Output of a DFT surrogate for real and hypothetical materials

## MgCdSe$_{2}$ (P3m1), Cd-on-Mg antisite (Cd$_{Mg}$), in the growth that favours it most
ML-r2SCAN+rVV10 with HSE06 band edges results
remark: further charges may be stable
defect formation energy ΔH$_{D}$,q (q = 0, E$_{F}$ = E$_{V}$): 0.0 eV

## Cu$_{2}$ZnGeTe$_{2}$S$_{2}$ (C2), P dopant on a Ge site (P$_{Ge}$), in the growth that favours it most
ML-r2SCAN with HSE06 band edges results
remark: further charges may be stable
defect formation energy ΔH$_{D}$,q (q = 0, E$_{F}$ = E$_{V}$): 1.8 eV